ML estimates for materials that may not exist (not calculations).

Calculations on HoPd₆Ga₄ [P6̄m2] with ML-r2SCAN yield a bulk modulus B of 148 GPa.